ML estimates for possibly hypothetical materials (not calculations)

Task: estimate the ML-r²SCAN+rVV10 result for Pmmn Cu3Ge(100) on P63/mmc Er(0001) (remark: this method failed a lab check).
Answer: interfacial work of separation 3.11 J/m^2

Task: estimate the ML-r²SCAN+rVV10 result for I-42d ZnSnSb2(110) on Pm-3m TmAu(110), fit 2 (remark: this method failed a lab check).
Answer: interfacial work of separation 1.67 J/m^2

Task: estimate the ML-r²SCAN+rVV10 result for Pm-3m LaPd3(110) on Pm-3m K3AuO(110) (remark: this method failed a lab check).
Answer: interfacial work of separation 1.50 J/m^2

Q: What does ML-r²SCAN+rVV10 give for a film of NbP(001) [I41md] on AgLaOS(001) [P4/nmm] (remark: this method failed a lab check)?
A: The interfacial work of separation is 2.53 J/m^2.